Machine-learning estimates, not calculations

Within ML-predicted r2SCAN+rVV10, KI(100)/CaAgAs(10-10) is found to have a W_sep of 0.5 J m⁻².
Within ML-predicted r2SCAN+rVV10, TaSe3(001)/GeAsSe(001) (remark: this method failed a lab check: work of separation) is found to have a W_sep of 0.2 J m⁻².
VTc(111)/cubic GeTe(111) was studied in ML-predicted r2SCAN+rVV10 (remark: this method failed a lab check: work of separation), where its W_sep equals 3.3 J m⁻².
Within ML-predicted r2SCAN+rVV10, NaYS2(0001)/BaHI(001) is found to have a W_sep of 0.2 J m⁻².
Within ML-predicted r2SCAN+rVV10, Cu(111)/MnO2(100) (remark: this method failed a lab check: work of separation) is found to have a W_sep of 1.5 J m⁻².
WB(001)/LuMg(100) was studied in ML-predicted r2SCAN+rVV10, where its W_sep equals 3.5 J m⁻².
SrIn2O4(100)/InVO4(010) was studied in ML-predicted r2SCAN+rVV10, where its W_sep equals 1.6 J m⁻².
Within ML-predicted r2SCAN+rVV10, MgBe2N2(0001)/ScAl3N4(010) [wurtzite (11-20)] is found to have a W_sep of 1.7 J m⁻².
Ni3C(11-23)/Zr3AlN(001) was studied in ML-predicted r2SCAN+rVV10, where its W_sep equals 4 J m⁻².
Within ML-predicted r2SCAN+rVV10, YbIn(110)/PdCu3(100) is found to have a W_sep of 3.1 J m⁻².
ZrRh3(110)/MgAg(110) was studied in ML-predicted r2SCAN+rVV10, where its W_sep equals 3.3 J m⁻².
Pt3Ge2(001)/ZrIr3(100) was studied in ML-predicted r2SCAN+rVV10, where its W_sep equals 3.9 J m⁻².
Au(001) deposited on Li3PO4(010) was studied in ML-predicted r2SCAN+rVV10 (remark: this method failed a lab check: a work of adhesion's change between two substrates), where its W_sep equals 0.6 J m⁻².
Within ML-predicted r2SCAN+rVV10, W2C(101)/LaOS(110) (remark: this method failed a lab check: work of separation) is found to have a W_sep of 2.9 J m⁻².
Nb2C(100)/SnS2(0001) was studied in ML-predicted r2SCAN+rVV10 (remark: this method failed a lab check: work of separation), where its W_sep equals 2.9 J m⁻².
Within ML-predicted r2SCAN+rVV10, P6/mmm TaB2(10-11) on Pm-3m HoTl(110) is found to have a W_sep of 2.5 J m⁻².